These calculated values have been blurred a little, so none is exact

* orthorhombic nickel monosilicide (Pnma), migration of the Mn_Ni–V_Ni pair: approximate r2SCAN meta-GGA barrier to long-range migration in three dimensions 2.45 eV
* elemental silicon (Si), diffusion of interstitial Ca, +2 charge state: approximate r2SCAN meta-GGA barrier to long-range migration in three dimensions 1.78 eV
* CdTe (F-43m), Cl migration by the vacancy mechanism, zinc-blende, on Te's site, paired with a vacancy of Te, charge +1: approximate HSE06 hybrid DFT (remark: The lowest form's or the saddle's largest moves, in the smaller cell and then in HSE06, add up to over 0.8 Å, so HSE06's value is less sure) barrier to long-range migration in three dimensions 1.58 eV